# Neural-network predictions for possibly hypothetical materials (not first-principles results)

At the ML-r2SCAN level, Bi2RhPt4 (space group I4/mcm) shows a minimum reflectance of the dip of 58 %.
According to ML-r2SCAN, CoW2ScB3 (space group Cmcm) has a minimum reflectance of the dip of 48 %.
According to ML-r2SCAN, Al4LaCa3 (space group P4/mmm) has a minimum reflectance of the dip of 57 %.
At the ML-r2SCAN level, GaIrAg2 (space group Fm-3m) shows a minimum reflectance of the dip of 43 %.
At the ML-r2SCAN level, Al9Co2Ba (space group P6/mmm) shows a minimum reflectance of the dip of 52 %.
According to ML-r2SCAN, NiAg2Te3Pd3 (space group P4/nmm) has a minimum reflectance of the dip of 38 %.
According to ML-r2SCAN, La2Ni4PSb3 (space group P-4m2) has a minimum reflectance of the dip of 40 %.
According to ML-r2SCAN, Pd9NiGa26InY9 (space group P-4) has a minimum reflectance of the dip of 52 %.
At the ML-r2SCAN level, Sn3CuCa4 (space group Pmm2) shows a minimum reflectance of the dip of 41 %.
At the ML-r²SCAN+rVV10 level, CoNi2Ca2 (space group R-3m) shows a minimum reflectance of the dip of 46 %.
According to ML-r2SCAN, AlPd3Ca2 (space group Fmmm) has a minimum reflectance of the dip of 46 %.
According to ML-r2SCAN, IrPdGa2 (space group P4/mmm) has a minimum reflectance of the dip of 42 %.
According to ML-r2SCAN, GaPtSrGe2 (space group I-4m2) has a minimum reflectance of the dip of 50 %.
According to ML-r2SCAN, Pd4SrB (space group P6/mmm) has a minimum reflectance of the dip of 49 %.
At the ML-r2SCAN level, Hf2Pd2Y2P3 (space group I-4m2) shows a minimum reflectance of the dip of 37 %.
According to ML-r²SCAN+rVV10, CoTi3S5 (space group R-3m) has a minimum reflectance of the dip of 30 %.
At the ML-r2SCAN level, PdMoTi6 (space group I4/mmm) shows a minimum reflectance of the dip of 52 %.
At the ML-r2SCAN level, Pt14PdSn7V7Y3 (space group P3m1) shows a minimum reflectance of the dip of 48 %.
At the ML-r²SCAN+rVV10 level, Sn6CsTe8 (space group P-3) shows a minimum reflectance of the dip of 38 %.
At the ML-r2SCAN level, Cu10Ga6Ca (space group Cmcm) shows a minimum reflectance of the dip of 61 %.
According to ML-r2SCAN, Zn8Ir (space group I4/mmm) has a minimum reflectance of the dip of 57 %.
According to ML-r2SCAN, BaCa3Ni (space group Pm-3m) has a minimum reflectance of the dip of 48 %.
At the ML-r2SCAN level, Sr2Pd3AgSi4 (space group P-4m2) shows a minimum reflectance of the dip of 38 %.
At the ML-r2SCAN level, Cu8Al15Hf5Y2 (space group Cm) shows a minimum reflectance of the dip of 51 %.